crystal, space group, functional, estimated band gap [eV]
MnSc₂Se₂S₂, Cm, ML-HSE06 hybrid DFT, 1.8
La₂O₃, Pnma, ML-GW (G0W0 from r2SCAN), 4.7
KAg₁₆Be₇Si₈Se₃₁Br, Cm, ML-HSEsol, 2.2
Ba2SrCa2Ge2N6, C2/m, ML-DD-RSH-CAM with spin-orbit coupling, 3.3
KU₂V₄InS₆O₁₀, C2/c, ML-HSE06 hybrid DFT, 1.7
MgCdSe₂, Pmn2₁, ML-G0W0 with spin-orbit coupling, 2.9
Sr9Si5, R-3, ML-HSE06 hybrid DFT, 0.4
BeAl₂GeN₄, Pmn2₁, ML-HSE06 hybrid DFT, 5.4
LiAlSb₄O₈, R3̄, ML-HSE06 hybrid DFT, 3.7
Ti8AgZn3, P4/mmm, ML-HSE06 hybrid DFT, 0.0
Na₄MnPb₃Te₈, R3̄m, ML-HSE06 hybrid DFT, 0.0
Rb₃GaO₃, C2/m, ML-HSE06 hybrid DFT, 4.1